Neural-network predictions for materials that may not exist:

With ML-r2SCAN, we obtain for InP (001) contacted by IrSi an interfacial energy per unit area (γ<sub>int</sub>) of 1.24 J m-2.
With ML-r2SCAN, we obtain for Si (110) contacted by PdSn<sub>3</sub> an interfacial energy per unit area (γ<sub>int</sub>) of 0.64 J m-2.
Calculations on Pb on O-terminated diamond(111) with ML-r2SCAN yield an interfacial energy per unit area (γ<sub>int</sub>) of -1.72 J m-2.
With ML-r2SCAN, we obtain for F-terminated diamond (001) contacted by RuO<sub>2</sub> an interfacial energy per unit area (γ<sub>int</sub>) of -3.53 J m-2.
Calculations on SiGe (001) contacted by NiP<sub>3</sub> with ML-r2SCAN yield an interfacial energy per unit area (γ<sub>int</sub>) of 0.70 J m-2.
Calculations on GaSb (001) contacted by Zr with ML-r2SCAN yield an interfacial energy per unit area (γ<sub>int</sub>) of -0.85 J m-2.
Calculations on AlP (001) contacted by ErPt<sub>2</sub> with ML-r2SCAN yield an interfacial energy per unit area (γ<sub>int</sub>) of 0.51 J m-2.
With ML-r2SCAN, we obtain for CdZnTe<sub>2</sub> (001) contacted by PdPb<sub>2</sub> an interfacial energy per unit area (γ<sub>int</sub>) of 0.42 J m-2.
Calculations on 4H-SiC (000-1) contacted by GdSi with ML-r2SCAN yield an interfacial energy per unit area (γ<sub>int</sub>) of 1.93 J m-2.
Calculations on ZnS (110) contacted by CoSi with ML-r2SCAN yield an interfacial energy per unit area (γ<sub>int</sub>) of 2.08 J m-2.
Calculations on LaRh2 on Ge(111) with ML-r2SCAN yield an interfacial energy per unit area (γ<sub>int</sub>) of -0.37 J m-2.
Calculations on InAlP<sub>2</sub> (001) contacted by Mo<sub>2</sub>S<sub>3</sub> with ML-r2SCAN yield an interfacial energy per unit area (γ<sub>int</sub>) of 0.51 J m-2.
Calculations on Nb3Pt on AlN(10-10) with ML-r2SCAN yield an interfacial energy per unit area (γ<sub>int</sub>) of 2.26 J m-2.
Calculations on Be4B on Si(111), with segregated Ga with ML-r2SCAN yield an interfacial energy per unit area (γ<sub>int</sub>) of 1.07 J m-2.
With ML-r2SCAN, we obtain for RhAs on Si(111) an interfacial energy per unit area (γ<sub>int</sub>) of -0.03 J m-2.
Calculations on SiGe (110) contacted by NiAs with ML-r2SCAN yield an interfacial energy per unit area (γ<sub>int</sub>) of 0.73 J m-2.
Calculations on Co3B on InP(001) with ML-r2SCAN yield an interfacial energy per unit area (γ<sub>int</sub>) of 1.16 J m-2.
With ML-r2SCAN, we obtain for InP (001) contacted by ScGe an interfacial energy per unit area (γ<sub>int</sub>) of -0.31 J m-2.
With ML-r2SCAN, we obtain for diamond (110) contacted by ZrVSi an interfacial energy per unit area (γ<sub>int</sub>) of 3.49 J m-2.
Calculations on NiSi on β-Ga2O3(-201) with ML-r2SCAN yield an interfacial energy per unit area (γ<sub>int</sub>) of -0.21 J m-2.
Calculations on H-terminated diamond (110) contacted by Sb with ML-r2SCAN yield an interfacial energy per unit area (γ<sub>int</sub>) of -0.46 J m-2.
With ML-r2SCAN, we obtain for Si (110) contacted by WN an interfacial energy per unit area (γ<sub>int</sub>) of -1.67 J m-2.
With ML-r2SCAN, we obtain for GaN (10-10) contacted by Hf<sub>2</sub>Si an interfacial energy per unit area (γ<sub>int</sub>) of -0.18 J m-2.
With ML-r2SCAN, we obtain for diamond (111) contacted by V an interfacial energy per unit area (γ<sub>int</sub>) of 2.10 J m-2.
Calculations on RuAl on AlN(000-1) with ML-r2SCAN yield an interfacial energy per unit area (γ<sub>int</sub>) of 2.61 J m-2.
With ML-r2SCAN, we obtain for Si (110) contacted by TaB<sub>2</sub> an interfacial energy per unit area (γ<sub>int</sub>) of 1.09 J m-2.
With ML-r2SCAN, we obtain for InP (001) contacted by V<sub>3</sub>Rh an interfacial energy per unit area (γ<sub>int</sub>) of 0.30 J m-2.
Calculations on CdSe (0001) contacted by Yb with ML-r2SCAN yield an interfacial energy per unit area (γ<sub>int</sub>) of -3.68 J m-2.
With ML-r2SCAN, we obtain for Ga<sub>2</sub>AsP (001) contacted by Gd<sub>5</sub>Si<sub>3</sub> an interfacial energy per unit area (γ<sub>int</sub>) of -1.15 J m-2.
Calculations on Ti3Ga on CdSe(000-1) with ML-r2SCAN yield an interfacial energy per unit area (γ<sub>int</sub>) of -0.37 J m-2.
Calculations on ZnO (0001) contacted by LaIr<sub>2</sub> with ML-r2SCAN yield an interfacial energy per unit area (γ<sub>int</sub>) of -2.61 J m-2.
Calculations on TiAl on InP(001) with ML-r2SCAN yield an interfacial energy per unit area (γ<sub>int</sub>) of -0.03 J m-2.